Values estimated by a neural network (not first-principles results)

Within ML-hybrid DFT (HSE06), Te2O(SbO4)2 in Cmce, orthorhombic is found to have a predicted VBM–CBM gap of 3.8 eV. Pnma BiCuS2(001) on Fm-3m Cs2PbCl6(110) was studied in ML-r2SCAN+rVV10 with HSE06 band edges, where its valence band lineup (BiCuS2 measured from Cs2PbCl6) equals 1.7 eV. Within ML-DFT (r2SCAN), Zr2Fe3Pt in R-3, rhombohedral is found to have a predicted VBM–CBM gap of 0.0 eV. One germanium and one manganese atom with their lattice sites swapped in LaTi12MnGe2 in Pm-3, cubic (charge: 0) was studied in ML-DFT (r2SCAN), where its formation energy of a pair of neighbouring anti-site defects equals 0.3 eV.